Estimated by a model fitted to DFT

crystal; space group; system; theory; remark; result
β-Si3N4; -; nearest-neighbour pair of the Al_Si substitutional defect and substitutional Zn on the Si site; ML-HSE06; -; binding energy of the complex formed via Al_Si(0) + Zn_Si(0) → Al_Si–Zn_Si(0) 0.38 eV
monoclinic HfO2; P21/c; complex of a single Cu atom replacing Hf and C on the Hf sublattice at nearest-neighbour separation; ML-HSE06; -; binding energy (positive if they attract) (Fermi level at mid-gap) 1.1 eV
4H-silicon carbide; -; lutetium-for-carbon substitution neighboring a vanadium-for-silicon substitution; ML-estimated hybrid DFT (HSE06); -; binding energy (positive if they attract) (Lu_C(+1) + vanadium_Si(+1) → Lu_C–vanadium_Si(+2)) 1.49 eV
Al2O3; C2/m; Sb atom at an interstitial site with charge 0, θ-phase; surrogate HSE06; -; migration energy 0.28 eV
bixbyite In2O3; -; Mo_In-Mo_In pair; estimated HSE06; shallow levels aren't counted; thermodynamic +5/+4 level above the valence band 0.84 eV
α-quartz SiO2; -; C_i defect adjacent to O at an interstitial site; estimated HSE06; shallow levels aren't counted; ε(-1/-2) referenced to the valence band edge 6.48 eV
zinc-blende GaAs; -; Te at an As site beside a Li_Ga substitution; surrogate HSE06; -; reaction energy gain for Li_Ga(-1) + Te_As(+1) → Li_Ga–Te_As(0) 0.77 eV
Hf0.5Zr0.5O2 in hafnia's polar orthorhombic form, with Hf and Zr in alternate (001) planes; -; As on O's site next to a vacancy of Zr; ML-predicted HSE06; -; binding energy when E_F lies at the conduction band's bottom 0.31 eV
hafnon, HfSiO4; -; complex of Ag in place of one Si atom and Sn at a Hf site; ML-HSE06; -; energy released by the reaction Ag_Si(-3) + Sn_Hf(-2) → Ag_Si–Sn_Hf(-5) -1.48 eV
zinc-blende AlAs; -; P_Al substitutional defect as a nearest neighbour of the C-on-As substitution; ML-HSE06; -; complex binding energy, C_As(-1) + P_Al(0) → C_As–P_Al(-1) 0.27 eV
wurtzite GaN; P63mc; Sc on the Ga sublattice immediately neighbouring a single Lu atom replacing Ga; ML-estimated HSE06; -; binding energy (positive if they attract) (Lu_Ga(0) + Sc_Ga(0) → Lu_Ga–Sc_Ga(0)) -0.01 eV
α-quartz GeO2; P3121; Sc at a site normally held by Ge as a nearest neighbour of an interstitial F atom; ML-predicted HSE06; shallow levels aren't counted; transition level above valence band (-1/-2) 2.91 eV
wurtzite AlN; -; Cd_Al-V_Al pair carrying total charge -4; estimated r2SCAN; -; long-range migration barrier 2.41 eV
NiSi2; Fm-3m; I_Ni bound to a nearest-neighbour Ni vacancy, fluorite-type; surrogate r2SCAN; -; rate-limiting migration barrier 3.28 eV
Y3Al5O12; -; Hf on interstitial sites in charge state 0, garnet; estimated r2SCAN; -; energy barrier for diffusion (excluding formation) 1.04 eV
2H-MoS2; -; nearest-neighbour pair of Ca substituting for Mo and W on the Mo sublattice; estimated HSE06; shallow levels aren't counted; -1/-2 level, VBM-referenced 0.59 eV
ceria (CeO2); -; Te on O's site next to Y on Ce's site; ML-predicted HSE06; shallow levels aren't counted; ε(+7/+5) measured down from the conduction band edge 3 eV
h-BN; P63/mmc; Sb on B's site next to interstitial Fe; ML-estimated HSE06; -; neutral-state association energy 1.68 eV
rhombohedral LaAlO3; -; Zr_Al-V_La pair; ML-predicted HSE06; -; stabilization energy of the pair in Zr_Al(+1) + v_La(-1) → Zr_Al–v_La(0) 0.47 eV
tetragonal rutile SnO2; -; nearest-neighbour configuration of N on the O sublattice and B on the Sn sublattice; surrogate HSE06; shallow levels aren't counted; transition level above valence band (+3/+2) 1.15 eV
SiGe; F-43m; S on interstitial sites, q = +1, ordered zinc-blende; ML-estimated r2SCAN; -; diffusion barrier 1.29 eV
monoclinic ZrO2; -; first-neighbour pair formed by B substituting for Zr and the H interstitial; ML-predicted HSE06; -; binding energy at E_F = mid-gap 1.31 eV
rutile TiO2; P42/mnm; In_Ti-Mg_Ti pair; ML-predicted HSE06; -; binding energy evaluated at mid-gap -0.17 eV
silicon; -; first-neighbour pair formed by Sb on the Si sublattice and the Co_i defect; ML-estimated HSE06; -; energy lowering upon pairing, Sb_Si(+1) + Co_i(0) → Sb_Si–Co_i(+1) -0.11 eV